Estimates, from a fitted model

# ML-estimated bulk modulus [GPa]; ML-estimated Debye temperature [K]; ML-estimated formation enthalpy [eV per atom]; ML-estimated thermal conductivity [W/(cm K)]
Sc3CrSI10 17.5 141 -1.24 0.0093
Cr0.1Pt0.9Te2 59 197 -0.29 0.109
K2Li3InS4 30.9 306 -1.37 0.0197
Dy3Al3Tc2Te3O22 69 359 -2.42 0.0164
Zn3WN4 154 427 -0.37 0.108
Ba4Na2Te7S5 28.6 181 -1.26 0.0079
hexagonal In0.539Ta2.82Nb0.18Te4 (space group P6_3/m) 58 175 -0.41 0.0130
Na1.8Rb0.2Mo2O7 38.3 315 -2.11 0.0180
Ba5Cr2Ge7 39.6 217 -0.58 0.0105
Nb3O 226 397 -1.08 0.169
VHO2 131 592 -2.04 0.082
Gd6SO12 141 380 -3.47 0.0255
Mg0.97Fe0.03CO3 115 695 -2.27 0.077
Ho2Te2O7 88 313 -2.47 0.0183
LaTm3O6 150 391 -3.91 0.0329
Na6SrS4 33.8 337 -1.47 0.0291
CeLa4Sb12 56 210 -0.87 0.064
MnIr2 244 371 -0.21 0.402
Li3Ga2F9 48.3 456 -3.10 0.0426
As0.6Sb1.4O3 24.3 246 -1.45 0.0164
Mg0.0306Ni0.3514Fe2.608O4 196 553 -1.67 0.076
Be(BrO3)2 18.8 274 -0.52 0.0285
Sr0.12Mn2.43Al1.98Si2.76Ge0.24Se0.47O12 166 678 -2.87 0.0330
NiTl4O7 160 273 -0.90 0.0320